Estimates from a network trained on simulations for materials that may not exist (not simulated directly)

ML-r2SCAN+rVV10 run on I41/a SrZnF4(001) on Pnma YCuS2(100), fit 2 (remark: this method failed a lab check) finished: work of separation = 1.0 J/m²
ML-r2SCAN+rVV10 run on CaS(100) [Fm-3m] on top of ZrTe2(0001) [P-3m1] (remark: this method failed a lab check) finished: work of separation = 0.3 J/m²
ML-r2SCAN+rVV10 run on YB2(10-11) [P6/mmm] on top of HfZrO4(001) [P21] [ferroelectric hafnia (100)] (remark: this method failed a lab check) finished: work of separation = 2.0 J/m²
ML-r2SCAN+rVV10 run on YSi2(001) [I41/amd] on top of ZrIr3(100) [Pm-3m] (remark: this method failed a lab check) finished: work of separation = 6.3 J/m²
ML-r2SCAN+rVV10 run on Fd-3m PrPt2(111) on Pnma SrCaGe(001) (remark: this method failed a lab check) finished: work of separation = 2.0 J/m²
ML-r2SCAN+rVV10 run on Fm-3m Au(111) on P4/nmm SrHCl(001) (remark: this method failed a lab check) finished: work of separation = 0.4 J/m²
ML-r2SCAN+rVV10 run on Nd(0001) [P63/mmc] on top of Ba3MgNb2O9(01-11) [P-3m1] (remark: this method failed a lab check) finished: work of separation = 2.2 J/m²
ML-r2SCAN+rVV10 run on SnS2(0001) [P-3m1] on top of Ga2O3(0001) [R-3c] (remark: this method failed a lab check) finished: work of separation = 0.4 J/m²
ML-r2SCAN+rVV10 run on Pmn21 AgCu2PS4(010) on P63mc BeO(11-20) (remark: this method failed a lab check) finished: work of separation = 0.3 J/m²
ML-r2SCAN+rVV10 run on Cmcm Pd3Te2(010) on Fm-3m RbCl(100) (remark: this method failed a lab check) finished: work of separation = 0.4 J/m²
ML-r2SCAN+rVV10 run on LaOF(100) [P4/nmm] on top of Si(110) [Fd-3m] (remark: this method failed a lab check) finished: work of separation = 1.5 J/m²
ML-r2SCAN+rVV10 run on TaNi3(001) [Pmmn] on top of Y2Si2O7(010) [C2/m] (remark: this method failed a lab check) finished: work of separation = 1.5 J/m²
ML-r2SCAN+rVV10 run on Pm-3m HfRu(100) on I4/mcm TlInSe2(211) (remark: this method failed a lab check) finished: work of separation = 2.4 J/m²
ML-r2SCAN+rVV10 run on P63/mmc Dy(0001) on F-43m GaP(110) (remark: this method failed a lab check) finished: work of separation = 2.6 J/m²
ML-r2SCAN+rVV10 run on ZnSe2(110) [Pa-3] on top of Al2O3(01-12) [R-3c] (remark: this method failed a lab check) finished: work of separation = 0.6 J/m²
ML-r2SCAN+rVV10 run on P63/mmc Tl(0001) on Fm-3m KBr(110), fit 3 (remark: this method failed a lab check) finished: work of separation = 0.3 J/m²